ML estimates for possibly hypothetical materials:

BaHf2ZrN4 [R-3m], (0001) surface / ML-r2SCAN meta-GGA / surface formation energy: 0.71 J/m2
MgSrSbAs (111) [No. 29] / ML-r2SCAN meta-GGA / surface formation energy: 0.58 J/m2
CuRh5S8 (331) [No. 216] / ML-r2SCAN meta-GGA / surface formation energy: 0.89 J/m2
Hg2ZnInO4 (11-20) [No. 160] / ML-r²SCAN+rVV10 / surface formation energy: 0.76 J/m2
KNaBe3Br8 [Cmcm], (001) surface / ML-r2SCAN meta-GGA / surface formation energy: 0.09 J/m2
SrHf9Cu2 [I-4m2], (001) surface / ML-r2SCAN meta-GGA / surface formation energy: 0.94 J/m2
Zn5Sn6 [C2/m], (010) surface / ML-RPBE / surface formation energy: 0.31 J/m2
BaCaPa2S7 (0001) [No. 176] / ML-r2SCAN meta-GGA / surface formation energy: 0.46 J/m2
Sr4LaAsO4 (100) [No. 87] / ML-r²SCAN+rVV10 / surface formation energy: 0.72 J/m2
Co4H (221) [No. 221] / ML-r2SCAN meta-GGA / surface formation energy: 2.13 J/m2
Sr2ZnMoN4 (100) [No. 59] / ML-r2SCAN meta-GGA / surface formation energy: 0.93 J/m2
BaAuTiWO6 (211) [No. 216] / ML-r2SCAN meta-GGA / surface formation energy: 0.71 J/m2